melt-quenched amorphous La–As–Sb (36 at.% La, 26 at.% As and 38 at.% Sb); ML-r²SCAN with HSE06's shift (remark: a learned potential made the glass; this method failed a lab check); predicted Tauc gap: 1.37 eV
melt-quenched amorphous Si–As–S (67 at.% Si, 12 at.% As and 21 at.% S); ML-r²SCAN with HSE06's shift (remark: a learned potential made the glass; this method failed a lab check); predicted Tauc gap: 1.48 eV